* Zr (0001) [P63/mmc] on top of MgS (100) [Fm-3m], fit 2: ML-r2SCAN+rVV10 interface dipole barrier 1.94 eV
* Bi2Te3 (0001) [R-3m] on top of Cu2ZnSiS4 (010) [Pmn21]: ML-r2SCAN+rVV10 interface dipole barrier -0.13 eV
* F-43m SiGe(110) on Fm-3m LiBr(100), fit 2: ML-r2SCAN+rVV10 interface dipole barrier 0.71 eV
* P6/mmm YCu5(0001) on Cmcm TlI(010): ML-r2SCAN+rVV10 interface dipole barrier 0.67 eV
* Co (111) [Fm-3m] on top of AlP (111)B [F-43m], fit 2: ML-r2SCAN+rVV10 interface dipole barrier -0.44 eV
* KPrTe2 (0001) [R-3m] on top of BN (0001) [P63/mmc]: ML-r2SCAN+rVV10 interface dipole barrier 0.26 eV
* RuAl2 (111) [Fddd] on top of Ba2ZnAs2 (110) [Ibam]: ML-r2SCAN+rVV10 interface dipole barrier 2.51 eV
* AgI (110) [F-43m] on top of BaSe3 (100) [P-421m]: ML-r2SCAN+rVV10 interface dipole barrier 0.38 eV
* AgInO2 (01-12) [R-3m] on top of RbSmSe2 (10-14) [R-3m]: ML-r2SCAN+rVV10 interface dipole barrier 0.55 eV
* MgTi2O5 (110) [Cmcm] on top of BP (111)A [F-43m], fit 2: ML-r2SCAN+rVV10 interface dipole barrier -1.03 eV
* Sr3SiO (100) [Pnma] on top of Se (10-10) [P3121]: ML-r2SCAN+rVV10 interface dipole barrier -2.62 eV
* TiSi2 (010) [Cmcm] on top of MgB7 (001) [Imma]: ML-r2SCAN+rVV10 interface dipole barrier 0.10 eV
* P-3m1 Ag2F(01-11) on P63/mmc MoTe2(0001), fit 2: ML-r2SCAN+rVV10 interface dipole barrier 0.55 eV
* CaAgP (10-10) [P-62m] on top of Ge (111) [Fd-3m]: ML-r2SCAN+rVV10 interface dipole barrier -1.26 eV
* BN (110) [F-43m] on top of KErTe2 (11-20) [R-3m], fit 4: ML-r2SCAN+rVV10 interface dipole barrier 0.66 eV
* CoGa (110) [Pm-3m] on top of AgLaOS (001) [P4/nmm]: ML-r2SCAN+rVV10 interface dipole barrier 0.69 eV
* P63/mmc Nd(0001) on P21/c La2SiO5(010): ML-r2SCAN+rVV10 interface dipole barrier 1.36 eV
* I4/mmm K2MgH4(001) on P-3m1 SrMg2As2(0001): ML-r2SCAN+rVV10 interface dipole barrier -2.21 eV
* Be (0001) [P63/mmc] on top of InP (110) [F-43m]: ML-r2SCAN+rVV10 interface dipole barrier 1.06 eV
* BaO (100) [Fm-3m] on top of ZnSnF6 (01-12) [R-3]: ML-r2SCAN+rVV10 interface dipole barrier -2.26 eV
* Pnna GeAsSe(001) on R-3m Bi2Se3(0001): ML-r2SCAN+rVV10 interface dipole barrier -0.11 eV
* NaF (100) [Fm-3m] on top of Ar (100) [Fm-3m]: ML-r2SCAN+rVV10 interface dipole barrier 0.08 eV
* P4132 Ta3Al2C(100) on P42/mnm TiO2(101): ML-r2SCAN+rVV10 interface dipole barrier -0.52 eV
* P-3m1 MgI2(01-11) on Pca21 CoAsS(010): ML-r2SCAN+rVV10 interface dipole barrier -0.13 eV
* NbAs (001) [I41md] on top of Ag2SeO4 (001) [Fddd]: ML-r2SCAN+rVV10 interface dipole barrier -1.20 eV
* MoS2 (0001) [P63/mmc] on top of TlBr (110) [Pm-3m]: ML-r2SCAN+rVV10 interface dipole barrier -0.04 eV
* NiTe2 (0001) [P-3m1] on top of InAs (110) [F-43m]: ML-r2SCAN+rVV10 interface dipole barrier 0.08 eV
* Cs2ZrCl6 (111) [Fm-3m] on top of CuInS2 (110) [I-42d]: ML-r2SCAN+rVV10 interface dipole barrier -0.91 eV
* GdTaO4 (001) [P2/c] on top of ZrO2 (111) [Fm-3m]: ML-r2SCAN+rVV10 interface dipole barrier 0.20 eV
* Sc2C (0001) [P-3m1] on top of GeSe (100) [Pnma]: ML-r2SCAN+rVV10 interface dipole barrier 0.42 eV
* Pnma PrScO3(100) on Cmce P(010): ML-r2SCAN+rVV10 interface dipole barrier -0.31 eV
* NdRhO3 (001) [Pnma] on top of Sm2O2S (0001) [P-3m1]: ML-r2SCAN+rVV10 interface dipole barrier 0.38 eV